Surrogate-model predictions

With estimated r2SCAN+rVV10, we obtain for I-43d Cu15Si4(100) on P41212 Ti5Si4(001) a work of separation of 3.57 J/m². Calculations on the Ti3SiC2 (0001) [P6_3/mmc]/RuTe2 (111) [Pa-3] interface with estimated r2SCAN+rVV10 (remark: this method failed a lab check: work of separation) yield a work of separation of 3.38 J/m². Calculations on P4/mbm Hf3Si2(100) on Cmcm Ta3N5(001) with estimated r2SCAN+rVV10 (remark: this method failed a lab check: work of separation) yield a work of separation of 2.95 J/m². Calculations on the TaAs (001) [I4_1md]/Pt (111) [Fm-3m] interface with estimated r2SCAN+rVV10 yield a work of separation of 6.28 J/m². With estimated r2SCAN+rVV10, we obtain for the Ru2Si (100) [Pnma]/ThNi2 (10-10) [P6/mmm] interface a work of separation of 5.64 J/m². Calculations on P4/mmm TiAl(110) on Fm-3m Ca(110) with estimated r2SCAN+rVV10 yield a work of separation of 1.43 J/m². Calculations on the Pt3Si (110) [C2/m]/LaRhO3 (110) [Pnma] interface with estimated r2SCAN+rVV10 (remark: this method failed a lab check: work of separation) yield a work of separation of 2.65 J/m². With estimated r2SCAN+rVV10, we obtain for the InSe (0001) [P-6m2]/RuSi (110) [P2_13] interface a work of separation of 0.45 J/m². With estimated r2SCAN+rVV10, we obtain for P63/mmc Ti2AlN(0001) on I41/amd Mo2N(101) a work of separation of 4.67 J/m². With estimated r2SCAN+rVV10, we obtain for the ZrTe (10-10) [P-6m2]/LaCuOS (001) [P4/nmm] interface (remark: this method failed a lab check: work of separation) a work of separation of 1.14 J/m². With estimated r2SCAN+rVV10, we obtain for the Yb (111) [Fm-3m]/Ta2Si (112) [I4/mcm] interface a work of separation of 2.48 J/m². Calculations on the BaSiF6 (10-10) [R-3m]/HfGeO4 (001) [I4_1/a] interface with estimated r2SCAN+rVV10 yield a work of separation of 0.56 J/m². With estimated r2SCAN+rVV10, we obtain for P4/mmm CoPt(100) on P42/mnm ZnF2(100) (remark: this method failed a lab check: work of separation) a work of separation of 0.93 J/m². Calculations on the HgCdTe2 (001) [P-4m2] [zincblende (100)]/ThSe2 (100) [Pnma] interface with estimated r2SCAN+rVV10 yield a work of separation of 0.28 J/m². Calculations on Fd-3m ZnRh2O4(110) on F-43m CdS(110) with estimated r2SCAN+rVV10 yield a work of separation of 1.88 J/m². With estimated r2SCAN+rVV10, we obtain for P63/mmc Pt2B(0001) on Cmc21 Rb2Se3(110) (remark: this method failed a lab check: work of separation) a work of separation of 1.05 J/m².